# Predictions of a model fitted to DFT for possibly hypothetical materials (not first-principles results)

crystal	method	remark	result
In0.0625Ga0.9375As/Al0.25Ga0.75As0.75Sb0.25 on Si0.21875Ge0.78125(110)	ML-HSE06 + SOC	this method failed a lab check	valence band offset Ev(In0.0625Ga0.9375As) − Ev(Al0.25Ga0.75As0.75Sb0.25) -0.24 eV
junction between Ga0.4375In0.5625As and Al0.6875Ga0.3125P0.1875Sb0.8125, pseudomorphic on GaAs(001)	ML-HSE06 + SOC	this method failed a lab check	valence band offset Ev(In0.5625Ga0.4375As) − Ev(Al0.6875Ga0.3125P0.1875Sb0.8125) -0.45 eV
junction between GaSb and Ga0.75In0.25Sb, pseudomorphic on In0.875Al0.125As(001)	ML-HSE06 + SOC	this method failed a lab check	valence band offset Ev(GaSb) − Ev(In0.25Ga0.75Sb) -0.10 eV
AlAs0.125Sb0.875/In0.9375Ga0.0625As on InAs(001)	ML-HSE06 + SOC	this method failed a lab check	valence band offset Ev(AlAs0.125Sb0.875) − Ev(In0.9375Ga0.0625As) 0.14 eV
junction between Ga0.75Al0.25As and In0.5Al0.5As0.375P0.625, pseudomorphic on AlP0.75Sb0.25(001)	ML-HSE06 + SOC	this method failed a lab check	valence band offset Ev(Al0.25Ga0.75As) − Ev(In0.5Al0.5As0.375P0.625) 0.33 eV
junction between Ga0.0625In0.9375As and In0.8125Al0.1875As0.8125Sb0.1875, pseudomorphic on GaSb(110)	ML-HSE06 + SOC	this method failed a lab check	valence band offset Ev(In0.9375Ga0.0625As) − Ev(In0.8125Al0.1875As0.8125Sb0.1875) -0.08 eV
junction between GaP0.125As0.875 and In0.1875Al0.6875Ga0.125P, pseudomorphic on GaAs(110)	ML-HSE06 + SOC	this method failed a lab check	valence band offset Ev(GaAs0.875P0.125) − Ev(In0.1875Al0.6875Ga0.125P) 0.75 eV
In0.125Al0.875As0.375P0.625/Zn0.25Cd0.75Se on GaAs(001)	ML-HSE06 + SOC	this method failed a lab check	valence band offset Ev(In0.125Al0.875As0.375P0.625) − Ev(Zn0.25Cd0.75Se) 0.07 eV